Approximate values from a learned model for materials that may not exist (not first-principles results):

With ML-HSE06, we obtain for rubidium chromium sulfide (RbCr3S3) (space group P6_3/m) a high-frequency dielectric constant of 5.84.
With ML-HSE06, we obtain for magnesium tin fluoride (MgSnF4) (space group P-1) a high-frequency dielectric constant of 2.86.
With ML-r2SCAN, we obtain for Cs3(B12Cl12)I (space group R-3m) an ion-clamped dielectric constant (r²SCAN) of 2.74.
With ML-r2SCAN, we obtain for calcium magnesium selenide (Ca3MgSe4) (space group Cm) a high-frequency dielectric constant of 3.95.
With ML-HSE06, we obtain for RbPHS3 (space group C2/m) a high-frequency dielectric constant of 3.69.
Calculations on indium titanium oxide (InTiO3) (space group P1) with ML-HSE06 yield a high-frequency dielectric constant of 5.48.
Calculations on intermetallic Ba2Ca3Bi4 (space group P2_1/c) with ML-r2SCAN yield a high-frequency dielectric constant of 13.3.
Calculations on hexagonal InHoO3 with ML-r2SCAN yield a high-frequency dielectric constant of 4.09.